crystal, symmetry, functional, result
CaY12AlAg11Pt3, R3m, ML-HSE06, predicted bandgap 0.00 eV
Pb3O2Br2, C2/m, ML-r2SCAN, hole effective mass 1.63 m₀